titanium in molybdenum at 900 K by ML-r²SCAN => free energy of solute segregation to grain boundaries -0.10 eV